At the ML-r2SCAN+rVV10 level, Zn4Ag2Bi2Pt3Au2 (Cm) shows a modulus of rigidity (G) of 28.1 GPa.
According to ML-r2SCAN+U+rVV10, Zn2Mn9O13 (P-1) has a formation enthalpy of -1.97 eV per atom.
According to ML-r2SCAN+rVV10, bilayer CuI(OH) (remark: this method failed a lab check) has a separation work of 0.347 J/m².
According to ML-DFT-r2SCAN, N in the Pt matrix (T = 500 K) has a free energy of solute segregation to grain boundaries of -0.40 eV.
According to ML-r2SCAN+rVV10 with HSE06 band edges, a bismuth vacancy (V_Bi) in TbGe3Bi3WS16 (P-3) (in the growth that favours it most) (remark: further charges may be stable) has a defect formation enthalpy with the Fermi energy at midgap of 1.38 eV.
According to ML-r2SCAN with HSE06 band edges, a cobalt atom occupying a zinc lattice site (Co_Zn) in Zn2P2O7 (zinc pyrophosphate) (C2/m) (remark: further charges may be stable) has an acceptor ionization energy (0/-1) of 5.24 eV.
According to ML-r2SCAN+U+rVV10, CuCa5O6 (C2/m) has a bulk modulus B of 122 GPa.
At the ML-DFT-r2SCAN level, the (0001) Ti2Cd4N surface (P-3m1) shows a specific surface energy of 0.65 J/m².
At the ML-r2SCAN+D3 level, amorphous Si42S58 (remark: a learned potential made the glass) shows a predicted E_gap (excl. tail states) of 2.65 eV.
According to ML-r2SCAN with HSE06 band edges, F on O's site in CaSc2TiO6 (R3) (remark: further charges may be stable) has a (+1/0) donor level above the valence band of 4.13 eV.
At the ML model of a dielectric-dependent hybrid with spin–orbit coupling level, KNb0.75Sb0.25O3/Ba0.5Sr0.5Zr0.75Hf0.25O3 on PbSnO3(001) (remark: this method failed a lab check) shows a ΔEc (second layer relative to the first layer) of 2.30 eV.
According to ML-r2SCAN+rVV10, the (001) CuAu4Be surface (P4/mmm) has a work function φ of 5.00 eV.
According to ML-DFT-r2SCAN, the (010) Zn3BeO4 surface (Pmn21) (from the bulk band edges) has an ionization potential (IP) of 6.44 eV.
According to ML-DFT-r2SCAN, amorphous SiC1.326 (ρ = 2.617 g/cm³) (remark: a learned potential made the glass) has a total dielectric constant (electronic + ionic) of 12.3.
At the ML-DFT-r2SCAN level, LaScSeS (P-3) shows a ρ(300 K) of 65 μΩ·cm.
At the ML-DFT-HSE06 level, TlNdO2 (I41/amd) shows an electronic dielectric constant of 5.43.
According to ML-DFT-r2SCAN, PaNi4Pt (F-43m) has a plasma frequency of 2.68 eV.
At the ML-r2SCAN+rVV10 with HSE06 band edges level, AlGaN2 (010) [wurtzite (10-10)] with a CdSiAs2 (110) overlayer, lattice match 2 shows a ΔEv (film relative to the substrate) of 1.93 eV.
At the ML-DFT-r2SCAN level, a dilute Pd impurity in Zn (zinc) (P6/mmm) shows a solution energy relative to the elemental solute of -0.84 eV.
According to ML-DFT-r2SCAN, YN (F-43m) has an optical dielectric constant calculated with r2SCAN of 5.86.
According to ML-DFT-r2SCAN, Mg2PdAl (P63/mmc) has a plasma frequency of 5.89 eV.
According to ML-DFT-HSE06, amorphous silicon-tellurium-selenium (15 at.% Si, 37 at.% Te and 48 at.% Se) (remark: a learned potential made the glass) has a predicted E_gap (excl. tail states) of 1.78 eV.
At the ML-r2SCAN with HSE06's shift level, amorphous Si30.7Mg6.7O51.3N11.3 (remark: a learned potential made the glass; this method failed a lab check) shows a predicted optical band gap (Tauc) of 5.84 eV.
According to ML-r2SCAN with HSE06 band edges, an aluminum atom occupying a magnesium lattice site (Al_Mg) in MgSiP2 (magnesium silicon phosphide) (I-42d) (in the growth that favours it most) (remark: further charges may be stable) has a defect formation enthalpy with the Fermi energy at midgap of 0.05 eV.